Surrogate-model predictions

Crystal  Functional  Remark  Interfacial work of separation [J/m2]
Ta₃B₂(110)/FeAl₃Si₂(110) stack  surrogate r²SCAN+rVV10  -  3.97
VB₂(101̄2)/TaRu(101) stack  surrogate r²SCAN+rVV10  -  4.47
HfB₂(101̄1)/HoTe(100) stack  surrogate r²SCAN+rVV10  -  1.73
La₂BiO₂(101)/ZnAl₂S₄(110) stack  surrogate r²SCAN+rVV10  this method failed a lab check: work of separation  1.2